Estimates for ideal, clean interfaces

surrogate r2SCAN+rVV10 gives tetragonal Zr3Ge(100) on top of cubic ZnS(110) (remark: this method failed a lab check: work of separation) a work of separation of 2.25 J/m².
surrogate r2SCAN+rVV10 predicts that hexagonal Ti5Si3(10-10) on top of cubic CaS(100) (remark: this method failed a lab check: work of separation) has a work of separation of 1.53 J/m².